Neural-network predictions for possibly hypothetical materials:

When a (100)-oriented Ti3Pd8 surface (I-43m, #217) is calculated with ML-r2SCAN, the DFT-r2SCAN CO adsorption energy is -1.68 eV.
We ran ML-r2SCAN on an isolated Sb solute atom in terbium (Tb) (P63/mmc, #194) and found that its heat of solution ΔH_sol from the pure element is -2.26 eV.
We ran ML-r2SCAN on amorphous Se70Al20P10 oxide (remark: a learned potential made the glass) and found that its ε(0) is 7.49.
We ran ML-r2SCAN on amorphous Al-Si-Y-O (cation ratio Al:Si:Y = 57:24:19) (remark: a learned potential made the glass) and found that its predicted band gap Eg including band-tail states is 4.43 eV.
When amorphous Si-La-Al-O (cation ratio Si:La:Al = 43:36:21) is calculated with ML-r2SCAN (remark: a learned potential made the glass), the ε(0) is 11.8.
When the (100) surface of RbCuEuTe3 (P4cc) is calculated with ML-r2SCAN, the surface formation energy is 0.30 J/m2.
When La6As2Se3O (C2/m) is calculated with ML-r2SCAN+rVV10, the plasma frequency ωp is 2.98 eV.
When Y2Lu4C3Se3 (C2/c, #15) is calculated with ML-r2SCAN, the CBM effective mass is 0.28 m₀.
We ran ML-r2SCAN+rVV10 on C9H13CuIN9S3 (P-1, #2) and found that its CBM effective mass is 8.2 m₀.
When the Hf3Be/a-HfO2 interface is calculated with ML-r2SCAN (remark: a learned potential made the glass), the rigid work of separation is 3.87 J/m2.
When La4NiGeAs3 (Immm, #71) is calculated with ML-r2SCAN, the bulk modulus B0 is 72 GPa.
When LaScO3(100) with a Rh(111) overlayer is calculated with ML-r2SCAN+rVV10 with HSE06 band edges, the Schottky barrier height for electrons is 2.76 eV.
When a neutral zinc monovacancy (VZn) in Sc2Mg2Ag2AuZn (P-4m2, #115) (Zn-rich regime) is calculated with ML-r2SCAN, the ΔEf is 1.10 eV.
When In4NiSn2Pt7 (R3m, #160) is calculated with ML-r2SCAN, the predicted band gap Eg is 0.00 eV.
When the (10-10) surface of Ta2Fe3Si (P63/mmc) is calculated with ML-r2SCAN+rVV10, the surface formation energy is 3.18 J/m2.
We ran ML-HSE06 + SOC on the junction between GaAs and Al0.125Ga0.875As0.875Sb0.125, (001) orientation, at the in-plane lattice constant of InP (remark: this method failed a lab check) and found that its valence band offset ΔEv (positive if lower in Al0.125Ga0.875As0.875Sb0.125) is -0.01 eV.
When NaHf3MgGaSe3S6 (Cm, #8) is calculated with ML-HSE06 with spin-orbit coupling where it matters, over all directions, the CBM effective mass is 0.52 m₀.
When MoGa26Si27 (F-43m) is calculated with ML-r2SCAN, the bulk modulus B0 is 83 GPa.
When NiAs2 on GaN(0001) is calculated with ML-r2SCAN with HSE06 band edges (remark: this method failed a lab check), the Schottky barrier height for electrons is 0.84 eV.
When Sr-terminated SrHfO3(010) with a Zn(0001) overlayer is calculated with ML-r2SCAN+rVV10 (remark: this method failed a lab check), the work of separation (WoS) is 0.83 J/m2.
We ran ML-r2SCAN on Ba5Ga3Mn2Sn (P-6m2, #187) and found that its predicted band gap Eg is 0.00 eV.
We ran ML-r2SCAN on the Mg–Si antisite pair in magnesium orthosilicate (Mg2SiO4) (Pnma, #62) (charge: 0) and found that its formation energy of a close antisite pair is 3.96 eV.
When Ca2Ir3Si5 (Ibam, #72) is calculated with ML-r2SCAN, the plasma frequency ωp is 2.53 eV.
We ran ML-r2SCAN+rVV10 on a (102)-oriented LiZn2GaS4 surface (I-42m, #121) and found that its VBM depth below vacuum is 6.25 eV.